A fitted model's guesses for materials that may not exist

## CaThN2 (I41/amd)
ML-r²SCAN results
predicted band gap E_g: 1.31 eV

## rhombohedral Mg2ZnAl3 (R-3m, no. 166)
ML-r²SCAN results
predicted band gap E_g: 0.00 eV